Estimates for ideal, clean interfaces

We ran ML-r2SCAN+rVV10 on P-4m2 AlInP2 (001) [zincblende (100)] on top of Fd-3m ZnAl2O4 (100) and found that its work of interfacial separation is 1.88 J m⁻².